Surrogate-model predictions

AgMg (110) on a sinoite-structured Si2N2O (010) substrate by ML-estimated r²SCAN+rVV10 (remark: this method failed its lab check) -> work of separation 1.7 J/m²
ScF3 (110) grown on ScAlN2 (110) [wurtzite (10-10)] by ML-estimated r²SCAN+rVV10 -> work of separation 1.5 J/m²
BiOF (001) grown on cubic GeTe (100) by ML-estimated r²SCAN+rVV10 -> work of separation 0.4 J/m²
MoC (10-11) grown on MoN (11-20) by ML-estimated r²SCAN+rVV10 -> work of separation 4.1 J/m²
P4/mmm FeNi(001) on I4/mcm CoSn2(101) by ML-estimated r²SCAN+rVV10 -> work of separation 2.8 J/m²
Sc (0001) on a rhombohedral MoB2-structured MoB2 (01−12) substrate by ML-estimated r²SCAN+rVV10 (remark: this method has passed no lab check, and failed one on pairs that react) -> work of separation 4.2 J/m²
Th (111) grown on AlTi4N3 (0001) by ML-estimated r²SCAN+rVV10 -> work of separation 3.3 J/m²
Ni (001) on an orthorhombic perovskite-structured NaTaO3 (010) substrate by ML-estimated r²SCAN+rVV10 (remark: this method failed a lab check: a work of adhesion's change between two substrates) -> work of separation 0.8 J/m²
CaZrO3 (100) grown on OsSb2 (110) by ML-estimated r²SCAN+rVV10 -> work of separation 0.6 J/m²
Pm-3m MgAg(110) on P-3m1 PtSe2(0001) by ML-estimated r²SCAN+rVV10 -> work of separation 1 J/m²
NbRh3 (100) grown on Cu (110) by ML-estimated r²SCAN+rVV10 -> work of separation 3.7 J/m²
Pm-3m NdZn(100) on R3m Sb2TeSe2(0001) by ML-estimated r²SCAN+rVV10 (remark: this method failed a lab check: work of separation) -> work of separation 2 J/m²
NbSe3 (10-1) grown on Ba2ZnN2 (110) by ML-estimated r²SCAN+rVV10 (remark: this method failed a lab check: work of separation) -> work of separation 0.7 J/m²
Pm-3m LaPb3(111) on Pca21 HfO2(100) by ML-estimated r²SCAN+rVV10 (remark: this method failed a lab check: work of separation) -> work of separation 0.9 J/m²
Rh2P (100) grown on NbSe2 (0001) by ML-estimated r²SCAN+rVV10 -> work of separation 2.2 J/m²
NiSb (0001) grown on trigonal La2O3 (01-11) by ML-estimated r²SCAN+rVV10 (remark: this method failed a lab check: work of separation) -> work of separation 1.9 J/m²
ZnGeO3 (0001) grown on InF3 (0001) by ML-estimated r²SCAN+rVV10 -> work of separation 0.8 J/m²
Fm-3m ThP(100) on Fm-3m NaBr(100) by ML-estimated r²SCAN+rVV10 (remark: this method failed a lab check: work of separation) -> work of separation 0.8 J/m²
Ru (10-10) grown on BaTe2 (100) by ML-estimated r²SCAN+rVV10 (remark: this method failed a lab check: work of separation) -> work of separation 2.2 J/m²
P-3m1 Nd2O2S(0001) on Cmcm AgCuS(001) by ML-estimated r²SCAN+rVV10 -> work of separation 1 J/m²
F-43m NiMnSb(110) on C2/m Ni3Sn4(001) by ML-estimated r²SCAN+rVV10 -> work of separation 2.2 J/m²
Os (10-10) grown on CsAu (100) by ML-estimated r²SCAN+rVV10 (remark: this method failed a lab check: work of separation) -> work of separation 1.6 J/m²
PtCoO2 (01-12) grown on MgSiAs2 (001) by ML-estimated r²SCAN+rVV10 (remark: this method failed a lab check: work of separation) -> work of separation 2.2 J/m²
Hf(0001) on ZrC(110) (rock salt structure) by ML-estimated r²SCAN+rVV10 (remark: this method has passed no lab check, and failed one on pairs that react) -> work of separation 4.5 J/m²